A fitted model's guesses

With ML-r²SCAN+rVV10, we obtain for C₁₆H₁₆N₂O₂Ga (P2₁/c, No. 14) an effective mass of electrons of 7.8 m0.

With ML-r2SCAN, we obtain for a Tc₃Ni/amorphous ZrO₂ stack (remark: a learned potential made the glass) an unrelaxed Wad of 2.49 J/m2.

With ML-r²SCAN+rVV10, we obtain for CsLuUS₅ (Cmcm, No. 63) a shear elastic modulus of 19.3 GPa.

Calculations on RbAc₃F₁₀ (Cmme, No. 67) with ML-r2SCAN yield an estimated energy gap of 7.31 eV.

With ML-r2SCAN, we obtain for Gd and Ge on each other's sites in YGdGeO5 (Pbam) (charge: 0) an antisite pair formation energy (nearby sites) of 3.49 eV.

Calculations on ZnV₃O₈ (Pc, No. 7) with ML-r²SCAN+U (remark: without LO-TO splitting) yield a highest-frequency Γ mode without LO–TO splitting of 971 cm⁻¹.

Calculations on the AlGaN (18.75% Al)/InAlN (31.25% In) heterojunction grown on Al₀.₉₃₇₅Ga₀.₀₆₂₅N(101̄0) with ML-HSE06 with spin–orbit coupling (remark: this method failed a lab check) yield an Ec(In₀.₃₁₂₅Al₀.₆₈₇₅N) - Ec(Al₀.₁₈₇₅Ga₀.₈₁₂₅N) of -0.52 eV.

Calculations on the ZnCdSe (68.75% Zn)/Zn₀.₇₅Cd₀.₁₈₇₅Mg₀.₀₆₂₅Se heterojunction grown on Zn₀.₈₇₅Cd₀.₁₂₅Se(001) with ML-HSE06 with spin–orbit coupling (remark: this method failed a lab check) yield an Ec(Zn₀.₇₅Cd₀.₁₈₇₅Mg₀.₀₆₂₅Se) - Ec(Zn₀.₆₈₇₅Cd₀.₃₁₂₅Se) of 0.13 eV.

With ML-r²SCAN+rVV10, we obtain for CaMnHf₂Se₆ (Cmcm, No. 63) a shear elastic modulus of 26.6 GPa.

Calculations on the β-(Al₀.₂₅Ga₀.₇₅)₂O₃/β-AlIn₀.₅Ga₀.₅O₃ heterojunction grown on β-Al₀.₂₅Ga₁.₇₅O₃(2̄01) with an ML model of a dielectric-dependent hybrid with spin–orbit coupling (remark: this method failed a lab check) yield an Ec(β-AlIn₀.₅Ga₀.₅O₃) - Ec(β-Al₀.₅Ga₁.₅O₃) of -0.09 eV.

With ML-r²SCAN with HSE06 band edges, we obtain for the ScAs–Ge (111) interface (remark: this method failed a lab check) an n-type Schottky barrier of 0.33 eV.

Calculations on CsSbF₆ (caesium hexafluoroantimonate) (Fm3̄m, No. 225) with ML-HSE06 yield an ion-clamped dielectric constant of 1.86.